{"compound": "CaPdGa5", "space_group": "P-3", "method": "ML-r2SCAN", "density of states at the Fermi energy [per eV per atom]": 0.274}
{"compound": "InRe3Se4Cl2", "space_group": "P-1", "method": "ML-r2SCAN+rVV10 shifted to the HSE06 gap", "ideal solar cell efficiency η (thickness L = 0.5 μm, direct absorption) [%]": 17.3}
{"compound": "NaFeP", "space_group": "Pnma", "method": "ML-r2SCAN", "worst-axis ρ_0λ [×10⁻¹⁶ Ω m²]": 295}
{"compound": "Cr5Ge(PO4)6", "space_group": "P1", "method": "ML-r2SCAN+U", "conduction-band density-of-states effective mass [m_e]": 6.9}
{"compound": "cubic Pd3Sn(110) deposited on monoclinic Zn2V2O7(111)", "method": "ML-r2SCAN+rVV10 with HSE06 band edges", "remark": "this method failed a lab check", "Schottky barrier Φ_p [eV]": 2.97}
{"compound": "palladium(III) oxide", "space_group": "Cmcm", "method": "ML-r2SCAN+rVV10", "incompressibility K [GPa]": 164}
{"compound": "rubidium hexafluoroplatinate(IV)", "space_group": "P321", "method": "ML-r2SCAN", "effective longitudinal optical phonon frequency [meV]": 22.5}
{"compound": "CaGeF4", "space_group": "C2/m", "system": "at 300 K", "method": "ML-r2SCAN", "cutoff frequency for 90% of the phonon heat transport [1/cm]": 240}
{"compound": "non-crystalline 61SiO2·26ZrO2·9Al2O3·4B2O3", "method": "ML-r2SCAN+rVV10", "remark": "a learned potential made the glass", "bond length (mean) [Å]": 1.772}
{"compound": "In5ZnGa", "space_group": "Cmcm", "method": "ML-r2SCAN", "predicted band gap with SOC [eV]": 0.00}
{"compound": "Mn6GeSe4", "space_group": "P4/nmm", "method": "ML-r2SCAN+rVV10", "magnetic energy difference ΔE = E_other − E_FM (lowest-energy other order) [meV per magnetic atom]": -330}
{"compound": "PdSbSe4", "space_group": "P2/m", "method": "ML-r2SCAN+rVV10", "interband imaginary permittivity ε″ at 5 eV": 6.83}
{"compound": "Ag2PdRh", "space_group": "I4/mmm", "method": "ML-r2SCAN", "reflectivity for light of wavelength 633 nm [%]": 64.3}
{"compound": "Na2MgSbS4", "space_group": "I-42m", "method": "ML-r2SCAN", "interband imaginary permittivity ε″ at 5 eV": 4.70}
{"compound": "Ca2Cu7Ga", "space_group": "P-4m2", "method": "ML-r2SCAN", "interband imaginary permittivity ε″ at 1.5 eV": 15.8}
{"compound": "ThCr6Co2Si2Ge2", "space_group": "I4/mmm", "method": "ML-r2SCAN", "colour parameter L*": 77.2}
{"compound": "TiV2O6", "space_group": "Cm", "system": "at 300 K", "method": "ML-r2SCAN+U", "ρc_v [MJ/(m³ K)]": 2.73}
{"compound": "LaYAg2", "space_group": "I-4m2", "method": "ML-r2SCAN", "θ_D [K]": 182}
{"compound": "sodium bismuth sulfide", "space_group": "R-3m", "method": "ML-r2SCAN+rVV10", "splitting of the top two valence bands [eV]": 0.738}
{"compound": "NbTlZnTe6O16", "space_group": "P1", "method": "ML-r2SCAN", "electron polaron effective mass [m_e]": 6.1}
{"compound": "Ba7Sb3O2", "space_group": "I4/mmm", "method": "ML-r2SCAN+rVV10", "average interband dielectric loss factor ε″ over the 800–2500 nm band": 3.2}
{"compound": "Ca5In2Sn", "space_group": "P4mm", "method": "ML-r2SCAN", "DOS at the Fermi level [per eV per atom]": 0.472}
{"compound": "YMg5Pd6", "space_group": "I41md", "method": "ML-r2SCAN", "light transmittance τ_v of a 10 nm layer [%]": 38.7}
{"compound": "Cs2K6AsH3AuBr3", "space_group": "P-1", "method": "ML-r2SCAN", "r2SCAN band gap without spin-orbit coupling [eV]": 1.79}
{"compound": "cesium metaphosphate", "space_group": "P213", "method": "ML-r2SCAN", "effective longitudinal optical phonon frequency [meV]": 29.7}
{"compound": "Ti4PtP", "space_group": "Cm", "method": "ML-r2SCAN", "reflectivity for light of wavelength 450 nm [%]": 51.2}
{"compound": "Ag6AuSn", "space_group": "P-6m2", "method": "ML-r2SCAN", "cohesive energy [eV per atom]": 2.99}
{"compound": "HgAs2O6", "space_group": "C2/c", "method": "ML-r2SCAN shifted to the HSE06 gap", "ν_d": 29.2}
{"compound": "CoF6", "space_group": "Pc", "method": "ML-HSE06", "α_el [Å³ per formula unit]": 8.5}
{"compound": "CaSc8Sb4", "space_group": "I4/m", "method": "ML-r2SCAN", "product of bulk resistivity and mean free path (ρ_0λ) along the optimal axis [×10⁻¹⁶ Ω m²]": 24.5}
{"compound": "Ca2Ag2Se3", "space_group": "C2/m", "method": "ML-r2SCAN+rVV10", "average elastic wave velocity v_m [km s⁻¹]": 2.27}
{"compound": "KGaBeF6", "space_group": "P21/m", "method": "ML-r2SCAN", "universal elastic anisotropy (A_U)": 1.16}